tetragonal Sr5Te5Ir4O18 in #81 by ML-r²SCAN => strongest IR peak position 571 cm⁻¹
Mn2Na3Sb4 in P42/m by ML-PBEsol => μ0M 0.141 T
orthorhombic Hf2CrCo3 in #74 by ML-r²SCAN => interband ε2 at 1.25 eV 23.8
Ruddlesden-Popper Zr2Ba3S7 in #136, 300 K by ML-r2SCAN+rVV10 => volumetric heat capacity at constant volume 1.43 MJ/(m³ K)
Ti5HfC4 in C2/m by ML-r²SCAN => single-crystal elastic constant C11 387 GPa
monoclinic MnZn5Se6 in #12 by ML-HSE06 => maximum on-site magnetic moment 4.6 μ_B
ZnB2Se4 in P-42m by ML-r2SCAN+rVV10 => single-crystal elastic constant C13 48 GPa
ScPd5Al2 in I4/mmm by ML-r²SCAN => reflectance at 550 nm 51.5 %